These calculated values have been blurred a little, so none is exact

{"compound": "alpha-quartz germanium dioxide", "system": "(N_O–V_O) defect complex", "method": "approximate HSE06", "remark": "N_O–v_O(0) has rearranged away from the named sites", "complex binding energy (neutral defects, > 0 is attractive) [eV]": 1.49}